Surrogate-model predictions

| crystal | functional | remark | work of separation [J/m2] |
|---|---|---|---|
| Nb2C(100) grown on RuO2(110) | ML-predicted r²SCAN+rVV10 | - | 4.1 |
| HfMo2(100) grown on c-BN(110) | ML-predicted r²SCAN+rVV10 | this method failed a lab check: work of separation | 2.7 |
| CdF2(110) grown on MgS(100) | ML-predicted r²SCAN+rVV10 | - | 1.3 |
| Pnma IrGe(101) on C2/m Ni3Sn4(20-1) | ML-predicted r²SCAN+rVV10 | - | 2.3 |
| Pnnm Pd2B(010) on I4/mmm CsAuCl3(112) | ML-predicted r²SCAN+rVV10 | this method failed a lab check: work of separation | 1 |
| V(100) grown on MgI2(0001) | ML-predicted r²SCAN+rVV10 | this method failed a lab check: work of separation | 0.4 |
| CdSiAs2(110) grown on tetragonal BaTiO3(110) | ML-predicted r²SCAN+rVV10 | - | 1.3 |
| B-terminated MoB2(0001) (rhombohedral MoB2 structure) covered by Ca(111) | ML-predicted r²SCAN+rVV10 | this method has passed no lab check, and failed one on pairs that react | 3.3 |
| Ag2SeO4(011) grown on BeS(110) | ML-predicted r²SCAN+rVV10 | - | 1.1 |
| Y4C5(010) grown on PrMg(100) | ML-predicted r²SCAN+rVV10 | - | 2.2 |
| tetragonal MoO2(100) grown on LaPt2(111) | ML-predicted r²SCAN+rVV10 | - | 3 |
| Cu(111) grown on HfSi2(010) | ML-predicted r²SCAN+rVV10 | - | 3.2 |
| P21/c LaTaO4(100) on Pnma LaRhO3(001) | ML-predicted r²SCAN+rVV10 | - | 1.6 |
| Zr3O(0001) grown on AuSn4(110) | ML-predicted r²SCAN+rVV10 | - | 2.9 |
| Ni2In3(01-11) grown on CaSc2O4(001) | ML-predicted r²SCAN+rVV10 | this method failed a lab check: work of separation | 1 |
| SiO2(110) (rutile structure) covered by Na(110) | ML-predicted r²SCAN+rVV10 | this method failed a lab check: a work of adhesion's change between two substrates | 1 |
| MoGe2(001) grown on Mg(10-11) | ML-predicted r²SCAN+rVV10 | - | 2.3 |
| Fm-3m YH2(110) on P-3m1 La2O2S(0001) | ML-predicted r²SCAN+rVV10 | this method failed a lab check: work of separation | 1.4 |
| Cr(100) grown on Cu(111) | ML-predicted r²SCAN+rVV10 | - | 2.9 |
| ScGe(010) grown on perovskite CaSnO3(001) | ML-predicted r²SCAN+rVV10 | this method failed a lab check: work of separation | 2.6 |
| Pt(110) grown on Fe3O4(110) | ML-predicted r²SCAN+rVV10 | - | 3 |
| YPt3(110) grown on Pt2Si(112) | ML-predicted r²SCAN+rVV10 | - | 4.3 |
| VP(10-10) grown on FePt(100) | ML-predicted r²SCAN+rVV10 | - | 3.4 |
| cubic C(111) grown on CaMg2N2(0001) | ML-predicted r²SCAN+rVV10 | - | 1.8 |
| NbIr(101) grown on SrS(100) | ML-predicted r²SCAN+rVV10 | this method failed a lab check: work of separation | 1.1 |
| AuZn(110) grown on SrS(100) | ML-predicted r²SCAN+rVV10 | this method failed a lab check: work of separation | 0.8 |
| VB(001) grown on RuB2(100) | ML-predicted r²SCAN+rVV10 | - | 5 |
| LaPd3(100) grown on In(110) | ML-predicted r²SCAN+rVV10 | - | 2.9 |
| P6222 NbSi2(0001) on I4/mcm CuAl2(110) | ML-predicted r²SCAN+rVV10 | - | 3.3 |
| P-62m Pt2Ge(10-10) on Pnma MoGe2(101) | ML-predicted r²SCAN+rVV10 | - | 3.3 |
| Mo(110) grown on ErSb(100) | ML-predicted r²SCAN+rVV10 | - | 2.5 |
| GaF3(0001) grown on HfS2(0001) | ML-predicted r²SCAN+rVV10 | - | 0.2 |